Machine-learning estimates, not calculations

estimated HSE06 predicts that the Ta-on-Zr substitution paired with Sr on the Zr sublattice at nearest-neighbour distance in monoclinic ZrO2 has a binding energy (positive if they attract) (Fermi level at the host's own trapped hole's level) of 0.03 eV. estimated HSE06 predicts that Cl on the Si site next to a Fe atom at an interstitial site in diamond cubic Si (Fd-3m) has an equilibrium binding energy at mid-gap of 0.89 eV. ML-estimated HSE06 predicts that a complex of a single Hf vacancy and substitutional Be on the Hf site at nearest-neighbour separation in monoclinic HfO2 has a complex binding energy for total charge -6 of -0.92 eV. estimated HSE06 predicts that the La_Si substitutional defect with Nb on the Si sublattice as its nearest neighbour in sinoite (Si2N2O) has a binding energy (positive if they attract) (Fermi level at the conduction band's bottom) of -0.24 eV. ML-predicted HSE06 gives the 1NN complex of a single Mg atom replacing La with the F interstitial in hexagonal La2O3 an energy gain upon Mg_La(0) + F_i(0) → Mg_La–F_i(0) of 1 eV. ML-predicted r2SCAN predicts that interstitial As atoms with charge +3 in SiO2 (α-quartz) has a migration energy of 0.61 eV. surrogate HSE06 gives Hf at an interstitial site directly beside Mg on the Zr sublattice in Hf0.5Zr0.5O2 in hafnia's polar orthorhombic form, with Hf and Zr in alternate (001) planes a complex binding energy for total charge -1 of 0.96 eV. ML-predicted HSE06 predicts that Re in place of one Sr atom paired with a vacancy on the Sr site in antiferrodistortive SrTiO3 has a binding energy (positive if they attract) (Re_Sr(0) + v_Sr(-2) → Re_Sr–v_Sr(-2)) of 0.02 eV. ML-predicted HSE06 gives a nearest-neighbor pair of an O_N substitution and substitutional I on the N sublattice in hexagonal GaN a binding energy (positive if they attract) (I_N(+2) + O_N(+1) → I_N–O_N(+3)) of -0.67 eV. ML-estimated HSE06 gives As on Si's site next to interstitial Fe in 4H-SiC (P63mc) (remark: shallow levels aren't counted) a transition level for +1/0 relative to the VBM of 3.05 eV. surrogate HSE06 predicts that an interstitial H atom and As substituting for Al on neighbouring sites in theta-Al2O3 (remark: shallow levels aren't counted) has a thermodynamic charge transition level (+1/-1) from the valence band of 4.38 eV. ML-estimated HSE06 predicts that one Sb atom in place of a host Ga atom as a nearest neighbour of Cu at a site normally held by Ga in zinc-blende GaAs (F-43m) has a binding energy for Cu_Ga(-2) + Sb_Ga(+2) → Cu_Ga–Sb_Ga(0) of 1.11 eV. estimated HSE06 predicts that a complex of W occupying one Ga site and the Li interstitial at nearest-neighbour separation in InGaZnO4 (P2/m) (an ordered alloy) (remark: shallow levels aren't counted) has a charge transition level (+4/+3) below the conduction band minimum of 1.29 eV. estimated HSE06 gives the Mg-on-B substitution as a nearest neighbour of C at a site normally held by N in h-BN (P63/mmc) (remark: shallow levels aren't counted) a (0/-1) level measured from the valence band maximum of 2.9 eV. surrogate HSE06 gives the nearest-neighbour pair of substitutional Mg on the In site and B substituting for In in bixbyite In2O3 (remark: shallow levels aren't counted) a transition level above valence band (+1/0) of 0.67 eV. estimated HSE06 predicts that a complex of Ge substituting for Zn and Ca on the Zn sublattice at nearest-neighbour separation in wurtzite ZnO (remark: shallow levels aren't counted) has a +2/+1 level relative to the VBM of 2.35 eV.